# Values estimated by a neural network for known or invented materials (not calculations)

When a P-on-Ga antisite (PGa) in GaAgSi2P4 (space group I-42m) (in the growth that favours it most) is calculated with ML-r²SCAN+rVV10 with HSE06 band edges (remark: further charges may be stable), the formation energy with Fermi level in mid gap is 1.5 eV. When interstitial Sc (Sc_i) in Sc4GeO8 (space group C2/m) (in the growth that favours it most) is calculated with ML-r²SCAN with HSE06 band edges (remark: further charges may be stable), the formation energy with Fermi level in mid gap is 1.9 eV. When a Cs vacancy (VCs) in Cs2Mg2Se3O12 (space group Pbcn) (in the growth that favours it most) is calculated with ML-r²SCAN with HSE06 band edges (remark: further charges may be stable), the formation energy with Fermi level in mid gap is 0.7 eV. We ran an ML model of the study of a defect (r²SCAN, against HSE06's band edges) on a Sb atom occupying a Si lattice site (SbSi) in silicon carbide (space group P63mc) (remark: further charges may be stable) and found that its defect's formation energy in mid-gap, under the growth that favours it is 2.9 eV. When the H interstitial (H_i) in SnBa3O4 (space group Pmn21) is calculated with an ML model of the study of a defect (r²SCAN, against HSE06's band edges) (remark: further charges may be stable), the defect's formation energy in mid-gap, under the growth that favours it is 0.7 eV. When a Ge atom occupying a P lattice site (GeP) in silicon phosphide (space group Cmc21) (in the growth that favours it most) is calculated with ML-r²SCAN+rVV10 with HSE06 band edges (remark: further charges may be stable), the formation energy with Fermi level in mid gap is 0.9 eV. When a Na atom occupying a Ca lattice site (NaCa) in AgCaSbTe3 (space group P21/m) (in the growth that favours it most) is calculated with ML-r²SCAN+rVV10 with HSE06 band edges (remark: further charges may be stable), the formation energy with Fermi level in mid gap is -0.4 eV. We ran ML-r²SCAN with HSE06 band edges on a Sn vacancy (VSn) in Nb2SnO7 (space group Cc) (in the growth that favours it most) (remark: further charges may be stable) and found that its formation energy with Fermi level in mid gap is 4.7 eV. We ran ML-r²SCAN+rVV10 with HSE06 band edges on a Si atom occupying a Sb lattice site (SiSb) in gallium antimonide (space group P63mc) (in the growth that favours it most) (remark: further charges may be stable) and found that its formation energy with Fermi level in mid gap is 0.1 eV. We ran ML-r²SCAN with HSE06 band edges on P on Mg's site in MgSnP2 (space group P3m1) (in the growth that favours it most) (remark: further charges may be stable) and found that its formation energy with Fermi level in mid gap is 1.6 eV. When Ba on Mg's site in MgZnSSe (space group R3m) (in the growth that favours it most) is calculated with ML-r²SCAN+rVV10 with HSE06 band edges (remark: further charges may be stable), the formation energy with Fermi level in mid gap is 1.9 eV.